Output of a DFT surrogate for materials that may not exist (not simulated directly).

KNiIrO₆ (P312) by ML-r²SCAN -> m_e* in the ab plane 3.0 m0
Ba₃CaGa₈Pb₈O₂₄ (P3̄) by ML-r2SCAN+rVV10 -> m_e* in the ab plane 0.75 m0
Ca2CdAg4SnCl12 (R-3) by ML-r2SCAN+rVV10 -> m_e* in the ab plane 0.71 m0
Ca5Ag2N4 (P4/ncc) by ML-r²SCAN -> m_e* in the ab plane 0.69 m0
CsBaNpO₄ (I4mm) by ML-r2SCAN+U -> m_e* in the ab plane 2.78 m0
chalcopyrite MgSnSb₂ by ML-r2SCAN+rVV10 -> m_e* in the ab plane 0.080 m0
Ba4NiTiTa2O12 (I41/amd) by ML-r²SCAN -> m_e* in the ab plane 0.97 m0
Ca₂AuN (R3m) by ML-r²SCAN -> m_e* in the ab plane 0.236 m0